# Output of a DFT surrogate for real and hypothetical materials (not first-principles results)

Calculations on the Sc3RuC4/Ga2AsSb(110) metal-semiconductor junction with ML-r2SCAN with HSE06 band edges (remark: this method failed a lab check) yield an n-SBH of 0.0 eV.
Calculations on Mn2Pd in Pnma with ML-r2SCAN meta-GGA yield a shear modulus of 53 GPa.
With ML-r2SCAN+U, we obtain for MgCoGaO4 in P4122 a formation enthalpy of -2.1 eV/atom.
Calculations on InP/Zn0.625Cd0.375S0.125Se0.875 on Hg0.6875Zn0.3125Se(001) with ML-HSE06 with spin–orbit coupling (remark: this method failed a lab check) yield a conduction-band offset (second layer minus the first layer) of 0.1 eV.
With ML-r2SCAN+rVV10, we obtain for Pa-3 CuS2(100) on Fm-3m Co2MnSi(110) (remark: this method failed a lab check) a work of separation (WoS) of 2.2 J m-2.
With ML-r2SCAN meta-GGA, we obtain for the (011) facet of SmHP4O12 in P-1 (from the bulk band edges) (remark: 4f levels left out) an ionization potential of 9.2 eV.
With ML-r2SCAN+rVV10, we obtain for bilayer ThLaTe6 (remark: this method failed a lab check) a reversible work of separation per unit interface area of 0.36 J m-2.
With ML-HSE06 hybrid DFT, we obtain for the (01-12) surface of Ba9La4Y2Sb12 in R-3m (from the bulk band edges) an ionization potential of 3.4 eV.
With ML-r2SCAN meta-GGA, we obtain for amorphous SiO2/HfO2 with an oxide layer of 75% Eu and 25% Nb (remark: a learned potential made the glass; this method failed a lab check; the HfO2 is largely crystalline) a Vth change of -0.31 V.
With ML-r2SCAN+rVV10 with HSE06 band edges, we obtain for a VN(100) [Fm-3m]/InSb(111)B [F-43m] stack, fit 2 (remark: this method failed a lab check) an n-SBH of 0.0 eV.
With ML-r2SCAN meta-GGA, we obtain for Zr9NbPd9Pb8Bi in P31m an estimated band-gap energy of 0.0 eV.
With ML-r2SCAN meta-GGA, we obtain for Sr2CoTaO6 in P-62c an electron effective mass m* of 1.5 m_0.
Calculations on RuReO6 in R-3 with ML-r2SCAN meta-GGA yield a bare plasma frequency ωpl of 2.5 eV.
Calculations on YScO3 in P63cm with ML-r2SCAN+U yield a shear modulus of 77 GPa.
With ML-r2SCAN meta-GGA, we obtain for the (001) facet of MgBe3In2Cu8Sn3Se17 in P-1 an ionization potential of 5.2 eV.
With ML-HSE06 hybrid DFT, we obtain for amorphous Al0.56Mg0.44O1.28 (remark: a learned potential made the glass) an estimated electronic gap counting tail states of 4.8 eV.
Calculations on P-31m Ta2N(10-10) on Cmcm BaPdS2(110) with ML-r2SCAN+rVV10 with HSE06 band edges (remark: this method failed a lab check) yield an n-SBH of 0.0 eV.
With ML-r2SCAN+rVV10, we obtain for Ba2ZnAlGe2 in P-4m2 a bulk elastic modulus of 41 GPa.
With ML-r2SCAN+rVV10, we obtain for single-layer TiS3 on a 1T-TaSe2 electrode an unrelaxed W_sep of 0.3 J m-2.
With ML-r2SCAN+rVV10 with HSE06 band edges, we obtain for single-layer SnS2 on a Zn(10-10) electrode (remark: this method failed a lab check) an n-SBH of 0.2 eV.
With ML-r2SCAN with HSE06 band edges, we obtain for the Ho/β-Ga2O3(001) metal-semiconductor junction (remark: this method failed a lab check; 4f levels left out) an n-SBH of -0.1 eV.
Calculations on BaTiSiO5 in C2/c with ML-r2SCAN meta-GGA yield an electron effective mass m* of 1.9 m_0.
Calculations on a neutral Se-site vacancy in SrCdSe2 in Pnma (μ_Se at the Se-rich limit) with ML-r2SCAN+rVV10 yield a formation energy of 2.7 eV.
Calculations on a NiSb2(110) [Pnnm]/SiC(100) [F-43m] stack with ML-r2SCAN+rVV10 with HSE06 band edges (remark: this method failed a lab check) yield an n-SBH of 0.5 eV.
Calculations on Rh vacancy in BaRh2Ge4O6 in Pbca with ML-r2SCAN with HSE06 band edges (remark: further charges may be stable) yield a transition level ε(0/1+) measured from the VBM of 1.1 eV.
With ML-r2SCAN meta-GGA, we obtain for GaV2GeTe2 in P-4m2 a bulk elastic modulus of 46 GPa.
With ML-HSE06 hybrid DFT, we obtain for amorphous La0.61Si0.32Sc0.07O1.66 (remark: a learned potential made the glass) an estimated electronic gap counting tail states of 5.4 eV.
Calculations on single-layer MoSSe (Se side down) on a HfTe2 electrode with ML-r2SCAN+rVV10 with HSE06 band edges (remark: this method failed a lab check) yield an n-SBH of 1.2 eV.
Calculations on Al vacancy diffusion in AgAlSiSe4 in I-4 (ion charge: 1, path: the easiest) with ML-r2SCAN on a learned potential's paths yield a migration energy barrier of 1.2 eV.
With ML-r2SCAN meta-GGA, we obtain for the (10-14) facet of Sr15Mg3TiCo3 in R3m a surface energy of 0.4 J m-2.
Calculations on the (110) facet of Na4NpS5 in I4/m with an ML model of the study of adsorption in HSE06 (starting from r2SCAN+rVV10's structures) yield an E_ads of CO (HSE06) of -0.3 eV.
Calculations on Hg-site Li in HgSc2Se4 in Fd-3m (under the most favorable growth conditions for the defect) with ML-r2SCAN+rVV10 with HSE06 band edges (remark: further charges may be stable) yield a formation energy ΔEf with the Fermi level at the center of the bandgap of 0.3 eV.